Estimated by a model fitted to DFT

Compound  Symmetry  System  Functional  Result
4H-silicon carbide  -  defect pair of P incorporated on the C sublattice and As incorporated on the C sublattice  surrogate DFT-HSE06  binding energy (positive if they attract) (Fermi level at the conduction band's bottom) -0.5 eV
β-gallium oxide  No. 12  defect pair of a Ga interstitial and F incorporated on the O sublattice  ML-predicted DFT-HSE06  binding energy (positive if they attract) (Fermi level at mid-gap) -1.16 eV
zinc blende gallium arsenide  No. 216  defect pair of Te incorporated on the As sublattice and Mo incorporated on the Ga sublattice  ML-estimated DFT-HSE06  binding energy (positive if they attract) (Mo_Ga(+1) + Te_As(+1) → Mo_Ga–Te_As(+2)) -0.13 eV
α-quartz SiO2  P3221  interstitial K next to interstitial Li  ML-predicted DFT-HSE06  binding energy (positive if they attract) (K_i(+1) + Li_i(+1) → K_i–Li_i(+2)) -1.02 eV
wurtzite GaN  P63mc  Te on N's site next to interstitial H  surrogate DFT-HSE06  binding energy (positive if they attract) (Te_N(+1) + H_i(+1) → Te_N–H_i(+2)) -0.33 eV
HfO2  Pca21  Cd on Hf's site next to Hf on O's site  ML-DFT-HSE06  binding energy (positive if they attract) (between neutral defects) 7.44 eV
w-aluminum nitride  -  defect pair of Zr incorporated on the Al sublattice and Sn incorporated on the Al sublattice  ML-estimated DFT-HSE06  binding energy (positive if they attract) (Fermi level at the conduction band's bottom) 1.03 eV
diamond cubic Si  Fd-3m  Ag on Si's site next to interstitial Ni  surrogate DFT-HSE06  binding energy (positive if they attract) (Ag_Si(0) + Ni_i(0) → Ag_Si–Ni_i(0)) 0.8 eV
bixbyite indium oxide  -  defect pair of P incorporated on the In sublattice and Cu incorporated on the In sublattice  estimated DFT-HSE06  binding energy (positive if they attract) (between neutral defects) 3.86 eV
α-alumina  No. 167  defect pair of Li incorporated on the Al sublattice and Ca incorporated on the Al sublattice  ML-predicted DFT-HSE06  binding energy (positive if they attract) (Ca_Al(+1) + Li_Al(+1) → Ca_Al–Li_Al(+2)) 1.16 eV